Surrogate-model predictions

interface between CuPd(110) and PbO(001)
functional: ML-r2SCAN+rVV10
remark: this method failed a lab check: a work of adhesion's change between two substrates
work of separation: 1.14 J/m²

Pd(001) on MgF2(101) (rutile structure)
functional: ML-r2SCAN+rVV10
remark: this method failed a lab check: a work of adhesion's change between two substrates
work of separation: 0.61 J/m²

cubic CoAl(110)/hexagonal NbSe$_{2}$(0001) interface
functional: ML-r2SCAN+rVV10
work of separation: 1.48 J/m²

rhombohedral MoB$_{2}$(10-14)/tetragonal NbP(001) interface
functional: ML-r2SCAN+rVV10
work of separation: 3.83 J/m²

cubic SrHg(110)/orthorhombic Ca$_{3}$GeO(121) interface
functional: ML-r2SCAN+rVV10
remark: this method failed a lab check: work of separation
work of separation: 0.95 J/m²

orthorhombic Cu$_{2}$GeTe$_{3}$(101)/cubic PdGa(111) interface
functional: ML-r2SCAN+rVV10
work of separation: 2.03 J/m²

orthorhombic GeSe(100)/rhombohedral Bi$_{4}$Te$_{3}$(10-14) interface
functional: ML-r2SCAN+rVV10
work of separation: 0.36 J/m²

cubic ZrC(100)/cubic BP(110) interface
functional: ML-r2SCAN+rVV10
remark: this method failed a lab check: work of separation
work of separation: 1.63 J/m²

tetragonal TiAl$_{3}$(001)/tetragonal MgSiAs$_{2}$(001) interface
functional: ML-r2SCAN+rVV10
remark: this method failed a lab check: work of separation
work of separation: 2.25 J/m²

Pnma IrGe(011) on R-3m KPrO2(10-14)
functional: ML-r2SCAN+rVV10
remark: this method failed a lab check: work of separation
work of separation: 1.08 J/m²

P63mc GaN(10-10) on Fm-3m SrSe(100)
functional: ML-r2SCAN+rVV10
work of separation: 0.75 J/m²

cubic CoAl(110)/cubic NbRh$_{3}$(100) interface
functional: ML-r2SCAN+rVV10
work of separation: 4.7 J/m²

hexagonal Co(0001)/trigonal BaMg$_{2}$Bi$_{2}$(0001) interface
functional: ML-r2SCAN+rVV10
remark: this method failed a lab check: work of separation
work of separation: 1.67 J/m²

P63/mmc Er(0001) on Pm-3m VTc(110)
functional: ML-r2SCAN+rVV10
work of separation: 3.72 J/m²

Fm-3m Ag(110) on Pm-3m FeCo(110)
functional: ML-r2SCAN+rVV10
work of separation: 2.81 J/m²

I41/amd CaCrO4(100) on R-3m KPrO2(0001)
functional: ML-r2SCAN+rVV10
work of separation: 0.71 J/m²

cubic Mo(100)/tetragonal CdZnTe$_{2}$(001) [zincblende (100)] interface
functional: ML-r2SCAN+rVV10
remark: this method failed a lab check: work of separation
work of separation: 2.32 J/m²

cubic HoMg(100)/tetragonal ZrO$_{2}$(100) interface
functional: ML-r2SCAN+rVV10
remark: this method failed a lab check: work of separation
work of separation: 2 J/m²

P63/mcm Hf5Si3(0001) on Pnnm RuP2(010)
functional: ML-r2SCAN+rVV10
remark: this method failed a lab check: work of separation
work of separation: 3.39 J/m²

cubic YPd$_{3}$(100)/rhombohedral Sr$_{3}$V$_{2}$O$_{8}$(0001) interface
functional: ML-r2SCAN+rVV10
remark: this method failed a lab check: work of separation
work of separation: 1.12 J/m²

rhombohedral Bi$_{2}$GeTe$_{4}$(0001)/rhombohedral MgPSe$_{3}$(0001) interface
functional: ML-r2SCAN+rVV10
work of separation: 0.22 J/m²

P212121 KAs(010) on I41/amd HfSiO4(100)
functional: ML-r2SCAN+rVV10
work of separation: 0.55 J/m²

cubic RuAl(110)/orthorhombic SrHfO$_{3}$(001) interface
functional: ML-r2SCAN+rVV10
remark: this method failed a lab check: work of separation
work of separation: 1.65 J/m²

TiO$_{2}$(100) (P4$_{2}$/mnm)/trigonal Se(10-10) interface
functional: ML-r2SCAN+rVV10
work of separation: 0.22 J/m²

P42/mnm TiO2(110) on Pnnm FeAs2(010)
functional: ML-r2SCAN+rVV10
work of separation: 0.43 J/m²

Fm-3m Pd(100) on I4/mmm In(110)
functional: ML-r2SCAN+rVV10
work of separation: 3.51 J/m²

hexagonal WC(10-10)/orthorhombic Ca$_{2}$Sn(001) interface
functional: ML-r2SCAN+rVV10
remark: this method failed a lab check: work of separation
work of separation: 2.09 J/m²

tetragonal In(101)/rhombohedral RbSmSe$_{2}$(0001) interface
functional: ML-r2SCAN+rVV10
remark: this method failed a lab check: work of separation
work of separation: 0.27 J/m²

tetragonal TiAl(101)/orthorhombic Sr$_{2}$GeSe$_{4}$(010) interface
functional: ML-r2SCAN+rVV10
remark: this method failed a lab check: work of separation
work of separation: 1.3 J/m²

cubic LaH$_{2}$(110)/tetragonal RuO$_{2}$(100) interface
functional: ML-r2SCAN+rVV10
work of separation: 3.74 J/m²

cubic LaCd(111)/cubic ThRh$_{3}$(111) interface
functional: ML-r2SCAN+rVV10
work of separation: 3.26 J/m²

orthorhombic Rb$_{2}$P$_{3}$(001)/tetragonal CuAlS$_{2}$(101) interface
functional: ML-r2SCAN+rVV10
work of separation: 0.42 J/m²